# Machine-learning estimates for materials that may not exist (not calculations)

Q: What does ML-r²SCAN+U give for MgFe2HP3O12 (P2_1/c)?
A: The electron density of states mass is 25 m_e.

Task: estimate the ML-r²SCAN result for Rb2Pt(H2O2)(NiN)4 (C2/c).
Answer: electron density of states mass 4 m_e

Q: What does ML-r²SCAN give for Li2Na(NH2)3 (P42/m)?
A: The electron density of states mass is 0.5 m_e.

Q: What does ML-r²SCAN give for EuSHI (C2/m)?
A: The electron density of states mass is 0.6 m_e.

Q: What does ML-r²SCAN give for AcNaN2H2 (Cm)?
A: The electron density of states mass is 0.5 m_e.

Task: estimate the ML-r²SCAN+rVV10 result for Pb3SnTe4 (lead tin telluride) (Pm-3m).
Answer: electron density of states mass 0.4 m_e

Q: What does ML-r²SCAN give for BaRu2O6 (Pbam)?
A: The electron density of states mass is 4 m_e.

Q: What does ML-r²SCAN give for TlSePuO6 (C2/m)?
A: The electron density of states mass is 6 m_e.